Surrogate-model predictions for materials that may not exist

* Zn<sub>2</sub>AuGaTe<sub>4</sub> in I-42m: ML-HSE06 ion-clamped dielectric constant 9.1
* Sr<sub>6</sub>MgFeCu<sub>2</sub>Rh<sub>6</sub> in Imm2: ML-r2SCAN plasma energy ħω_p 2.48 eV
* CuRhSi in Pnma, (112) surface plane: ML-r2SCAN E<sub>vac</sub> − E<sub>F</sub> 4.89 eV
* cubic Ge(100) deposited on cubic BAs(110): ML-r2SCAN+rVV10 with HSE06 band edges ΔE<sub>v</sub> (Ge relative to BAs) 0.39 eV